Properties predicted by machine learning

cubic SrO(100) deposited on orthorhombic SiS<sub>2</sub>(110) was studied in ML-r²SCAN+rVV10, where its shortest film–substrate distance equals 3.20 Å.
Im-3m W(111) on Fm-3m NaI(100) was studied in ML-r²SCAN+rVV10, where its shortest film–substrate distance equals 2.94 Å.
Within ML-r²SCAN+rVV10, rhombohedral Y<sub>2</sub>C(10-14) deposited on tetragonal AlGaAs<sub>2</sub>(100) [zincblende (110)] is found to have a shortest film–substrate distance of 2.02 Å.
Within ML-r²SCAN+rVV10, α-MoGe<sub>2</sub>(101) deposited on zinc-blende AlSb(110) is found to have a shortest film–substrate distance of 2.50 Å.
CsCl-type PrHg(100) deposited on brownmillerite-type Ca<sub>2</sub>Al<sub>2</sub>O<sub>5</sub>(110) was studied in ML-r²SCAN+rVV10, where its shortest film–substrate distance equals 2.35 Å.
fcc Pd(100) deposited on cubic NaCl(100), fit 2 was studied in ML-r²SCAN+rVV10, where its shortest film–substrate distance equals 2.63 Å.
Within ML-r²SCAN+rVV10, orthorhombic LiC(011) deposited on cubic InP(110) is found to have a shortest film–substrate distance of 2.27 Å.
Within ML-r²SCAN+rVV10, rhombohedral ZnPtF<sub>6</sub>(01-12) deposited on fcc Rh(111) is found to have a shortest film–substrate distance of 2.11 Å.
Within ML-r²SCAN+rVV10, cubic BaF<sub>2</sub>(110) deposited on cubic C(110), fit 2 is found to have a shortest film–substrate distance of 3.08 Å.
Within ML-r²SCAN+rVV10, orthorhombic MgGeN<sub>2</sub>(010) deposited on monoclinic InGa<sub>3</sub>N<sub>4</sub>(010) [wurtzite (11-20)] is found to have a shortest film–substrate distance of 1.88 Å.
Within ML-r²SCAN+rVV10, F-43m Li2AgSb(110) on I4/mcm Ta5Si3(211) is found to have a shortest film–substrate distance of 2.49 Å.
Within ML-r²SCAN+rVV10, Pnma InSbS3(001) on I4/mcm BaTe2(100) is found to have a shortest film–substrate distance of 3.04 Å.
Within ML-r²SCAN+rVV10, Pnma GeSe(100) on I4/mcm CoSn2(101) is found to have a shortest film–substrate distance of 2.56 Å.
monoclinic HgCdO<sub>2</sub>(11-1) deposited on cubic BaNbO<sub>3</sub>(100) was studied in ML-r²SCAN+rVV10, where its shortest film–substrate distance equals 2.01 Å.
cubic VN(100) deposited on α-V<sub>2</sub>C(110), fit 2 was studied in ML-r²SCAN+rVV10, where its shortest film–substrate distance equals 1.93 Å.
β′-TaRu(101) deposited on cubic CoSi<sub>2</sub>(111) was studied in ML-r²SCAN+rVV10, where its shortest film–substrate distance equals 2.36 Å.